Q: What does an ML model of a dielectric-dependent hybrid+SOC give for β-Al₀.₂₅In₀.₅Ga₁.₂₅O₃/β-AlGaO₃, (001) orientation, at the in-plane lattice constant of β-Ga₂O₃ (remark: this method failed a lab check)?
A: The VBO (β-Al₀.₂₅In₀.₅Ga₁.₂₅O₃ relative to β-AlGaO₃) is 0.30 eV.

Q: What does an ML model of the study of a defect (r²SCAN, against HSE06's band edges) give for Rh on the Zr site in zirconium oxide [No. 14] (remark: further charges may be stable)?
A: The defect formation energy E_f (E_F at midgap, most favorable chemical potentials) is 1.30 eV.

Q: What does ML-r²SCAN+rVV10 give for Ga and Ag on each other's sites in Ag3Ga2P3 [P1] (charge: 0)?
A: The formation energy of a pair of neighbouring anti-site defects is 0.69 eV.

Task: estimate the ML-r2SCAN result for Ir3PdAl4 [P4/mmm].
Answer: ΔE_f -0.99 eV per atom

Q: What does ML-r²SCAN+rVV10 give for BaSc₄Tl₄Pd₆S₁₉ [No. 31] (remark: without LO-TO splitting)?
A: The top zone-centre optical mode is 423 1/cm.

Task: estimate the ML-HSE06 result for C₂₀H₃₄N₂NiS₁₀ [No. 2].
Answer: predicted band gap 1.21 eV

Task: estimate the ML-r²SCAN+D3 result for a-As-S-Ga (36 at.% S and 15 at.% Ga, balance As) (remark: a learned potential made the glass).
Answer: E_form -0.19 eV per atom

Q: What does ML-r2SCAN give for the MgZnAl₂O₅ (102̄) surface [No. 2]?
A: The ionization potential is 6.00 eV.